Na7In2IO10 (C2/m) / ML-DD-r²SCANH with spin-orbit coupling / predicted band gap 4.96 eV
Na₃V₅O₁₄ (P1̄) / ML-HSE06 / predicted band gap 3.51 eV
BaTi₄Zn₂N₂O₈ (I4₁/a) / ML-HSE06 / predicted band gap 3.37 eV
Rb6Na5Ag5Br16 (R-3m) / ML-HSE06 / predicted band gap 3.56 eV